Estimates for ideal, clean interfaces

1. cubic CdTe(100)/cubic CaSe(100): ML-predicted r²SCAN+rVV10 interface separation energy 0.37 J m⁻²
2. cubic ScPt(110)/tetragonal TiAl(001): ML-predicted r²SCAN+rVV10 interface separation energy 3.74 J m⁻²
3. cubic HoTl(111)/tetragonal CoPt(001): ML-predicted r²SCAN+rVV10 interface separation energy 3.71 J m⁻²
4. cubic LaPd$_{3}$(100)/orthorhombic BaAg$_{2}$(011): ML-predicted r²SCAN+rVV10 interface separation energy 2.14 J m⁻²